Estimates, from a fitted model

Keep in mind that the ML-estimated mean atomic volume of CuTe2O2F10 is 14.20 Å³. Keep in mind that the ML-estimated mean atomic volume of Cs0.1Rb0.9I is 49.7 Å³. Keep in mind that the ML-estimated mean atomic volume of RbNi2Se3 is 24.5 Å³. Keep in mind that the ML-estimated mean atomic volume of LaTl0.25Co0.75Pd is 20.4 Å³.